None of the values below was calculated or measured; each is a machine-learned estimate of what the named method would yield. Some random noise has been added.

For the E_bind (neutral pair from neutral constituents, energy released on pairing) for B_i-V_Al in zinc-blende AlAs (F-43m), the ML-estimated DFT-HSE06 value is 5.6 eV.
For the relaxed separation energy per unit area for Ga(010)/Ta-terminated tungsten carbide-type TaN(10-11) with 5.2 atoms/nm² of S between film and substrate (remark: not checked against measurements), the ML-estimated DFT-r2SCAN value is 1.1 J/m2.
For reference, the ML-estimated r2SCAN+rVV10 work of separation for Sn(100) deposited over 13.3 atoms/nm² of H on β-gallia-type Al2O3(100) (remark: this method failed a lab check: a work of adhesion's change between two substrates) is about 0.30 J/m2.
We consider the Ta(110)/tetragonal zirconia-type HfO2(101) stack with S at a coverage of 0.56 ML between the layers (remark: this method failed a lab check: a work of adhesion's change between two substrates), for which the ML-estimated r2SCAN+rVV10 relaxed work of separation (cost per unit area of detaching the film, with the impurity on the more favourable face) is 1.1 J/m2.
The interface segregation energy (referenced to the dopant inside the semiconductor, negative if the best interface site attracts it) that ML-estimated DFT-r2SCAN assigns to the Os/Ge(110) interface with the S_i defect (remark: an idealized interface) is -2.0 eV.
Method: ML-estimated DFT-r2SCAN; property: relaxed work of separation; structure: Cu3Au(111) in contact with C49-type TiSi2(111) across an interface containing an amount of F equivalent to 0.62 ML (remark: not checked against measurements); value: 0.04 J/m2.
The value we adopt for the ML-estimated DFT-HSE06 binding energy of the complex (neutral defects, energy released on pairing) of the Ba_Zn–W_Zn complex in zincblende ZnSe (F-43m) is about 0.26 eV.
If you need the pair binding energy (isolated defects minus complex) for neutral defects for the (N_O–H_O) defect complex in tetragonal strontium titanate, ML-estimated DFT-HSE06 gives 0.5 eV.
As for the complex formed by a Co atom occupying a Ti lattice site and an Y atom occupying a Ti lattice site in tetragonal strontium titanium trioxide, the binding energy (positive if they attract) (between neutral defects) with ML-estimated DFT-HSE06 comes out at 0.8 eV.
The short answer is that the ML-estimated DFT-HSE06 binding energy Eb (positive = bound) for neutral pair from neutral constituents for a nitrogen interstitial next to an iron interstitial in zircon-type ZrSiO4 is about 5.0 eV.
Density functional theory with ML-estimated DFT-HSE06 puts the binding energy (positive if they attract) (between neutral defects) for a tungsten–hafnium defect pair (W<sub>i</sub>–Hf<sub>Ga</sub>) in GaSb-I at 1.3 eV.
The predicted relaxed film-substrate work of separation for SnO2(110) covered first with an amount of Mn equivalent to 0.92 ML and then with Au(111) (remark: not checked against measurements), using ML-estimated DFT-r2SCAN, is about 1.9 J/m2.
